1. NiSi/α-Ga2O3(0001) Schottky junction: ML-r2SCAN with HSE06 band edges (remark: this method failed a lab check) electron injection barrier 0.44 eV
2. SrGe/AlGaN2(000-1) Schottky junction: ML-r2SCAN with HSE06 band edges (remark: this method failed a lab check) electron injection barrier 2.47 eV